Compound, Space group, Method, Result
rhombohedral calcium bismuth telluride (CaBi₂Te₄), R3̄m, ML-r2SCAN meta-GGA, electron mass (along c) 0.83 m_e
cubic La₃Ru₃Ge₂Si, P4₃32, ML-r2SCAN meta-GGA, interband ε2 (2 eV) 20.6